Learned estimates of DFT results for known or invented materials:

[ML-DFT (r2SCAN)] BiPO4 (P6_222, #180), (11-20) slab: surface energy σ = 0.53 J m⁻²
[ML-DFT (r2SCAN)] barium titanium sulfide BaTi2S5 (Pnma, #62), (001) slab: surface energy σ = 0.37 J m⁻²
[ML-DFT (r2SCAN)] PdAg2 intermetallic (I4/mcm, #140), (211) slab: surface energy σ = 1.22 J m⁻²
[ML-DFT (r2SCAN)] Cs3Na(O2)4 (I-42m, #121), (001) slab: surface energy σ = 0.18 J m⁻²
[ML-DFT (r2SCAN)] calcium silver copper fluoride CaAgCuF6 (P-31c, #163), (0001) slab: surface energy σ = 0.37 J m⁻²
[ML-DFT (r2SCAN)] BaY11Ge2Bi4C3 (Amm2, #38), (010) slab: surface energy σ = 0.70 J m⁻²
[ML-DFT (r2SCAN)] CaSc3Pd2 intermetallic (P4/mmm, #123), (103) slab: surface energy σ = 0.97 J m⁻²
[ML-r2SCAN+rVV10] RbTlCl3 (R-3), (10-10) surface: surface energy σ = 0.21 J m⁻²
[ML-r2SCAN+rVV10] rubidium lithium zinc bromide RbLiZnBr4 (P2_1/m, #11), (301) slab: surface energy σ = 0.22 J m⁻²
[ML-DFT (r2SCAN)] Sr3Sc2O5Se (P4/mmm, #123), (111) slab: surface energy σ = 0.98 J m⁻²
[ML-DFT (r2SCAN)] Ru4RhGa5 intermetallic (P4/mmm, #123), (001) slab: surface energy σ = 2.06 J m⁻²
[ML-DFT (r2SCAN)] CoGe (Pnma), (101) surface: surface energy σ = 1.72 J m⁻²
[ML-r2SCAN+rVV10] TlYTe2 (R-3m), (0001) surface: surface energy σ = 0.30 J m⁻²
[ML-DFT (r2SCAN)] RuAg6Au intermetallic (P4/mmm, #123), (001) slab: surface energy σ = 1.03 J m⁻²
[ML-DFT (r2SCAN)] MgPtZn2 intermetallic (I4/mmm, #139), (112) slab: surface energy σ = 1.04 J m⁻²
[ML-DFT (r2SCAN)] Cu4PdCd intermetallic (P4/mmm, #123), (102) slab: surface energy σ = 1.34 J m⁻²